{"compound": "Fm-3m CaF2(110) on P63mc InN(11-20)", "method": "ML-r2SCAN+rVV10", "remark": "this method failed a lab check", "work of separation [J/m²]": 0.80}
{"compound": "cubic CoSi(111)/high-temperature hexagonal BaAl2O4(0001) interface", "method": "ML-r2SCAN+rVV10", "remark": "this method failed a lab check", "work of separation [J/m²]": 1.92}
{"compound": "tetragonal MoO2(100)/body-centered cubic Ta(110) interface", "method": "ML-r2SCAN+rVV10", "remark": "this method failed a lab check", "work of separation [J/m²]": 3.80}
{"compound": "Fm-3m Mg2Si(110) on I4/mmm Pr2O2Te(101)", "method": "ML-r2SCAN+rVV10", "remark": "this method failed a lab check", "work of separation [J/m²]": 0.92}
{"compound": "B1 ThSe(100)/cubic TiC(100) interface", "method": "ML-r2SCAN+rVV10", "remark": "this method failed a lab check", "work of separation [J/m²]": 1.79}
{"compound": "body-centered cubic Li(111)/tetragonal CuAlS2(101) interface", "method": "ML-r2SCAN+rVV10", "remark": "this method failed a lab check", "work of separation [J/m²]": 1.47}
{"compound": "Pm-3m Sc3InN(100) on Fm-3m Pt(111)", "method": "ML-r2SCAN+rVV10", "remark": "this method failed a lab check", "work of separation [J/m²]": 4.66}
{"compound": "F-43m GaP(110) on P6/mmm TiB2(10-11)", "method": "ML-r2SCAN+rVV10", "remark": "this method failed a lab check", "work of separation [J/m²]": 1.86}
{"compound": "monoclinic CuAl(001)/orthorhombic Ba5Sb4(100) interface", "method": "ML-r2SCAN+rVV10", "remark": "this method failed a lab check", "work of separation [J/m²]": 1.55}
{"compound": "Fd-3m ZrMo2(111) on P-1 CaGe2O5(010)", "method": "ML-r2SCAN+rVV10", "remark": "this method failed a lab check", "work of separation [J/m²]": 3.36}
{"compound": "I4/mmm TiAl3(101) on R-3m NiCl2(0001)", "method": "ML-r2SCAN+rVV10", "remark": "this method failed a lab check", "work of separation [J/m²]": 0.59}
{"compound": "rhombohedral RbSmO2(10-14)/tetragonal AgAlS2(103) interface, lattice match 2", "method": "ML-r2SCAN+rVV10", "remark": "this method failed a lab check", "work of separation [J/m²]": 0.94}